Estimates, from a fitted model

Columns: ML-estimated band-gap energy [electron volts]; ML-estimated volume per atom [Å³]; ML-estimated heat of formation [eV/atom]
Ge0.9C0.1 (P63/mmc), 0.56 20.1 0.09
Zn0.94Mn0.06Te, 2.30 28.2 -0.58
K6V3.44Nb0.56S22, 1.58 24.6 -0.9
Mo0.4Sn0.6Se2, 0.70 23.8 -0.44
Zn0.86Mn0.14Te (F-43m), 2.30 28.4 -0.57
CsMgF3 (Pm-3m), 10.69 15.70 -3.6
La0.95Nd0.05O0.7H1.6, 2.85 13.67 -1.8
Sr3N2, 0.99 22.8 -0.70
Ge0.98Si0.02C, 2.52 11.96 0.14
Sr3Ta2O8, 4.78 14.84 -3.3
Cs2NaScBr6, 4.31 34.3 -2.1
Sr2.71La0.29Sn0.38Sb2.62Se8, 1.04 28.3 -1.1
LaMg2NiF7, 4.67 12.42 -3.6
Pr6S3.88O0.12N3Cl (Pnma), 2.12 22.1 -2.2
I0.6Br0.4 (Cmce), 1.51 40.0 -0.12
Li2Hg2GeO5, 3.06 12.95 -1.5